ML-DFT (r2SCAN) gives BeAlB₆ (Cmce) a cohesive energy with spin-orbit coupling of 5.58 eV/atom.
ML-DFT (r2SCAN) predicts that BaLaRh₄ (F-43m) has a volume of 19.3 Å³ per atom.
ML-DFT (r2SCAN) predicts that AcCu₄Bi₃O₁₀ (P4₂/m) (at a temperature of 300 K) has a lattice thermal conductivity in 100 nm grains of 1.87 W/(m K).
ML-r2SCAN shifted to the HSE06 gap predicts that boron antimonide (R-3m) has a birefringence at 589 nm of 0.46.